# Machine-learning estimates for known or invented materials (not simulated directly)

[ML-HSE06] La6Bi3AsTe2 in C2/m: estimated band gap = 0.00 eV
[ML-r2SCAN+rVV10] ErAs(100) covered by cubic TaN(100) (remark: this method failed a lab check): work of separation = 1.43 J/m²
[ML-HSE06] melt-quenched amorphous Al0.37Si0.36Sr0.27O0.96N0.39 (remark: a learned potential made the glass): estimated gap with tail states = 4.02 eV
[ML-HSE06] Ga3WN5 in Pca2_1, gallium antisite on the tungsten site (remark: further charges may be stable): transition level above valence band (+1/0) = 0.87 eV